Estimated by a model fitted to DFT

{"formula": "cubic LaS (100)/B2 VTc (100) stack", "xc": "ML-r2SCAN+rVV10", "W_sep [J/m^2]": 2.5}
{"formula": "β-BeO2H2 (001)/chalcopyrite-type CuPN2 (101) stack", "xc": "ML-r2SCAN+rVV10", "W_sep [J/m^2]": 1.06}
{"formula": "orthorhombic ScGe2 (010)/NaTl-type LiGa (111) stack", "xc": "ML-r2SCAN+rVV10", "W_sep [J/m^2]": 1.42}
{"formula": "fcc Rh (111)/antiperovskite Ti3AlN (110) stack", "xc": "ML-r2SCAN+rVV10", "W_sep [J/m^2]": 5.72}
{"formula": "P4/mmm SrNb4O6(001) on P63/mmc PtSn(10-10)", "xc": "ML-r2SCAN+rVV10", "W_sep [J/m^2]": 1.39}
{"formula": "film of Pt (111) on Ti-terminated CaTiO3 (010) (orthorhombic perovskite type)", "xc": "ML-r2SCAN+rVV10", "remark": "this method failed a lab check: a work of adhesion's change between two substrates", "W_sep [J/m^2]": 1.4}
{"formula": "rhombohedral AlF3 (01-12)/β-TeO3 (01-12) stack", "xc": "ML-r2SCAN+rVV10", "W_sep [J/m^2]": 2.46}
{"formula": "tetragonal BaNb7O9 (001)/monoclinic HfTe3 (001) stack", "xc": "ML-r2SCAN+rVV10", "W_sep [J/m^2]": 1.02}
{"formula": "rhombohedral Ba2NF (10-14)/trigonal BaMg2As2 (0001) stack", "xc": "ML-r2SCAN+rVV10", "W_sep [J/m^2]": 1.04}
{"formula": "orthorhombic IrGe (001)/tetragonal PdHg (111) stack", "xc": "ML-r2SCAN+rVV10", "W_sep [J/m^2]": 2.43}
{"formula": "film of Bi (0001) on Si-terminated Ti3SiC2 (0001) (312 MAX type)", "xc": "ML-r2SCAN+rVV10", "remark": "this method has passed no lab check, and failed one on pairs that react", "W_sep [J/m^2]": 0.7}
{"formula": "Fddd TiSi2(111) on Fm-3m NiO(100)", "xc": "ML-r2SCAN+rVV10", "remark": "this method failed a lab check: work of separation", "W_sep [J/m^2]": 1.15}